Estimates, from a fitted model

Each compound, then its ML-estimated transverse sound speed [km/s]
Ag1 Cd1 Sb1 = 1.43
Cu0.6Na0.4InTe2 = 1.53
Ca0.92Ni4Sb0.68Sn11.32 [Im-3] = 2.25
B6 Mn2 Tm5 [R-3m, #166] = 3.32
TeS2 (tellurium disulfide) = 1.71
K4As10.66Sn1.34 = 1.78
K8Zn15.4Cu2.6Sb28 = 1.92
LiTe2Bi = 1.57
Mn0.9639Mg0.1071Ag0.02Zn0.009Te = 1.83
Cr1 Ge1 S3 = 2.55
YMn2In = 2.59
As2 Gd2 Ni3 Pt2 Sn4 = 2.12
Li2 Sb3 Sn1 = 1.87
Ag2 Cd1 Si1 Te4 = 1.55
Li1 S2 Y1 = 3.04
Zr3Pt2 = 1.83
C3S12Tm4 = 2.23
Lu1 V2 = 1.85
Nb3W2 = 2.29
Ce0.8Tb0.2 = 1.40